Estimated by a model fitted to DFT

At the ML-predicted HSE06 level, Ti at a Hf site next to substitutional W on the Hf sublattice in HfO2 [Pca21] shows a binding energy in the neutral charge state of 0.13 eV.
According to ML-HSE06, the nearest-neighbour pair of the N_O substitutional defect and Mn on the Ti sublattice in anatase TiO2 has a binding energy at E_F = mid-gap of 0.49 eV.
At the estimated HSE06 level, Nb on W's site next to S on Se's site in bulk 2H-WSe2 shows a binding energy evaluated at mid-gap of 0.01 eV.
According to ML-HSE06, Te substituting for O in the first coordination shell of F occupying one O site in c-In2O3 has an energy lowering upon pairing, F_O(+1) + Te_O(+4) → F_O–Te_O(+5) of -0.89 eV.
At the ML-estimated HSE06 level, the nearest-neighbour configuration of an interstitial P atom and one Cl atom in place of a host P atom in zinc-blende GaP [F-43m] shows a binding energy for all-neutral constituents of 1.93 eV.
According to ML-estimated HSE06, the 1NN complex of one Li atom in an interstitial position with a single Nb atom replacing Mg in MgO [Fm-3m] has an energy released by the reaction Nb_Mg(+1) + Li_i(+1) → Nb_Mg–Li_i(+2) of -0.29 eV.
According to ML-HSE06, P on B's site next to Zr on B's site in h-BN [P63/mmc] has a binding energy (Fermi level at the conduction band's bottom) of 0.99 eV.
According to surrogate HSE06, interstitial Ga beside a Cu_i interstitial in beta-Ga2O3 [C2/m] has a complex binding energy for total charge 0 of 1.17 eV.
At the estimated HSE06 level, interstitial Cl paired with one Cd atom in place of a host Al atom at nearest-neighbour distance in corundum (Al2O3) shows a pair binding energy for a Fermi level at the valence band's top of 0.08 eV.
According to ML-HSE06, the V_Ge-Cr_i pair in germanium has a complex binding energy for total charge 0 of 2.36 eV.
At the ML-estimated HSE06 level, a complex of a Li atom occupying a Be site and Lu substituting for Be in wurtzite BeO shows a binding energy (positive if they attract) (Li_Be(-1) + Lu_Be(+1) → Li_Be–Lu_Be(0)) of 0.73 eV.
At the estimated HSE06 level, a complex of a Bi atom occupying a Ge site and Cu in place of one Ge atom in SiGe, ordered as zinc blende (the real alloy is random) shows a binding energy when E_F lies at the conduction band's bottom of 0.89 eV.
At the ML-predicted HSE06 level, Ga on P's site next to S on P's site in ZB InP shows a binding energy when E_F lies at the conduction band's bottom of 0.55 eV.
According to estimated HSE06, the Cl_O-Mn_i pair in monoclinic ZrO2 has a E_B (neutral) of 0.77 eV.
According to estimated HSE06, a nearest-neighbor pair of Ge substituting for Si and substitutional Au on the Si sublattice in 4H-SiC has a neutral binding energy of -0.04 eV.
According to ML-estimated HSE06, N substituting for O and an extra Co atom between lattice sites side by side in HfSiO4 [I41/amd] has a fixed-charge binding energy (q = +1) of 1.81 eV.